## amorphous Si0.78B0.22O1.005N0.59
ML-r2SCAN+rVV10 results
remark: a learned potential made the glass
Young's modulus: 110 GPa

## cubic ZnS(110)/tetragonal TaP(001) interface
ML-r2SCAN+rVV10 results
remark: this method failed a lab check
interface separation energy: 2.66 J/m²

## B3 Cs1 O5 (P212121, #19)
ML-r²SCAN results
static relative permittivity: 5.45

## Ge3 Hf1 (P21/m, #11)
ML-r²SCAN results
estimated bandgap energy: 0.00 eV

## Cd1 Ge1 Te4 Tl2 (I-42m, #121)
ML-r²SCAN results
modulus of elasticity in shear: 11.5 GPa

## P2 Sc3 Te1 (P63/mmc, #194)
ML-r2SCAN+rVV10 results
ωp: 3.14 eV

## Au6 Mg1 Sr3 Zn9 (Amm2, #38)
ML-r²SCAN results
B0: 72 GPa

## amorphous 66.7HfO2–14.9Y2O3–18.4MgO (mol%)
ML-r2SCAN+rVV10 results
remark: a learned potential made the glass
energy of formation ΔEf: -3.68 eV atom⁻¹